Machine-learning estimates, not calculations

tetragonal RbN3(112)/monoclinic Al2O3(100); ML-estimated r2SCAN+rVV10; ideal work of separation 0.65 J/m2
C15 NdPt2(110)/trigonal Ta2C(0001); ML-estimated r2SCAN+rVV10; ideal work of separation 4.34 J/m2
Pm-3m ZrRh3(110) on Pm-3m ZrRu(100); ML-estimated r2SCAN+rVV10; ideal work of separation 5.1 J/m2
Nb2O5(110)/Pb(001) interface; ML-estimated r2SCAN+rVV10 (remark: this method failed a lab check: a work of adhesion's change between two substrates); ideal work of separation 0.54 J/m2
TiSi2(010) [Cmcm]/orthorhombic SrCO3(101); ML-estimated r2SCAN+rVV10 (remark: this method failed a lab check: work of separation); ideal work of separation 0.87 J/m2
tetragonal AlGaAs2(100) [zincblende (110)]/orthorhombic Sc2Se3(001); ML-estimated r2SCAN+rVV10; ideal work of separation 1.27 J/m2
β-Ta2N(10-10)/orthorhombic Pd7Se4(100); ML-estimated r2SCAN+rVV10; ideal work of separation 3.58 J/m2
rhombohedral LaCuO3(01-12)/rock-salt KF(100); ML-estimated r2SCAN+rVV10 (remark: this method failed a lab check: work of separation); ideal work of separation 1.04 J/m2